Formula & Space group & Method & Shear modulus μ [GPa] \\
\hline
orthorhombic NiCeNaS$_3$ & No. 63 & ML-r²SCAN & 18.8 \\
trigonal ScLi$_3$O$_3$ & No. 163 & ML-r²SCAN & 80 \\
B3CN2 & I-4 & ML-r²SCAN & 249 \\
monoclinic Bi$_4$ScY$_2$Ca & No. 10 & ML-r2SCAN+rVV10 & 25.4 \\
monoclinic MoO$_2$H & No. 11 & ML-r2SCAN+U & 42.1 \\
AgV4O10 & P1 & ML-r2SCAN+U & 30.1 \\
orthorhombic PdLaGe$_2$ & No. 63 & ML-r²SCAN & 41.8 \\
cubic GaSrF$_6$ & No. 225 & ML-r²SCAN & 13.7 \\
orthorhombic GaSm$_3$S$_6$ & No. 36 & ML-r²SCAN & 31.3 \\
triclinic Nb$_2$Rb$_4$Si$_8$O$_{23}$ & No. 2 & ML-r²SCAN & 33.7 \\
hexagonal PtFeMn$_4$ & No. 187 & ML-r²SCAN & 63 \\
hexagonal Pd$_2$SrGe & No. 194 & ML-PBEsol & 29.5 \\
Rb3Sb4MoO14 & Pm-3m & ML-r2SCAN+rVV10 & 129 \\
monoclinic Mg$_5$Na$_2$As$_2$H$_6$ & No. 5 & ML-r²SCAN & 21.6 \\
triclinic V$_2$MnMgO$_6$ & No. 1 & ML-r2SCAN+U & 80 \\
cubic La$_2$SrSe$_4$ & No. 227 & ML-r2SCAN+rVV10 & 7.8 \\